Machine-learning estimates.

We ran ML-r2SCAN+rVV10 on a film of TiAl (101) on HfSiO4 (100) (remark: this method failed a lab check) and found that its interface separation energy is 1.21 J/m2.
When a film of Al3Sc (111) on NbN (001) is calculated with ML-r2SCAN+rVV10 (remark: this method failed a lab check), the interface separation energy is 1.84 J/m2.
When a film of Rh (111) on TiC (001) is calculated with ML-r2SCAN+rVV10 (remark: this method failed a lab check), the interface separation energy is 3.74 J/m2.
We ran ML-r2SCAN+rVV10 on a film of RuAl (110) on β-gallia-structured Al2O3 (100) (remark: this method failed a lab check) and found that its interface separation energy is 0.65 J/m2.